Predictions of a model fitted to DFT for known or invented materials (not first-principles results):

When Y5IrAu4 (P4/mmm) is calculated with ML-DFT (r2SCAN), the resistivity scaling figure of merit ρλ for the best axis is 11.2 ×10⁻¹⁶ Ω m². When Cs2Rb2Hf5As2 (I4/mmm) is calculated with ML-r2SCAN+rVV10, the resistivity scaling figure of merit ρλ for the best axis is 30.4 ×10⁻¹⁶ Ω m². We ran ML-DFT (r2SCAN) on UFe2Ge2 (I4/mmm) and found that its resistivity scaling figure of merit ρλ for the best axis is 15.0 ×10⁻¹⁶ Ω m². When Zr10Ga2P3Pt40 (P4/nmm) is calculated with ML-DFT (r2SCAN), the resistivity scaling figure of merit ρλ for the best axis is 30.5 ×10⁻¹⁶ Ω m². When Mg2In6Si (C2/m) is calculated with ML-DFT (r2SCAN), the resistivity scaling figure of merit ρλ for the best axis is 10.6 ×10⁻¹⁶ Ω m². When AgCu7Mg5 (Imm2) is calculated with ML-DFT (r2SCAN), the resistivity scaling figure of merit ρλ for the best axis is 10.9 ×10⁻¹⁶ Ω m². We ran ML-DFT (r2SCAN) on Tb2Ir3GaGe4 (P-4m2) and found that its resistivity scaling figure of merit ρλ for the best axis is 11.0 ×10⁻¹⁶ Ω m². When TaZr2Cu4Mn4 (Immm) is calculated with ML-DFT (r2SCAN), the resistivity scaling figure of merit ρλ for the best axis is 17.7 ×10⁻¹⁶ Ω m². We ran ML-DFT (r2SCAN) on TiFe2Pt (P4/mmm) and found that its resistivity scaling figure of merit ρλ for the best axis is 10.3 ×10⁻¹⁶ Ω m². When Zr6RuSe2 (P-62m) is calculated with ML-DFT (r2SCAN), the resistivity scaling figure of merit ρλ for the best axis is 8.0 ×10⁻¹⁶ Ω m². When SrPdAlAgAs (P4/nmm) is calculated with ML-DFT (r2SCAN), the resistivity scaling figure of merit ρλ for the best axis is 15.1 ×10⁻¹⁶ Ω m². When Sc4Al3Cu3Ge4 (C2/m) is calculated with ML-DFT (r2SCAN), the resistivity scaling figure of merit ρλ for the best axis is 20.7 ×10⁻¹⁶ Ω m².